Calculated results with some random noise added

We ran approximate HSE06 on Ti_{Hf}-V_{O} in baddeleyite-type HfO₂ and found that its trap depth Ec − Et (0/+1) is 1.62 eV.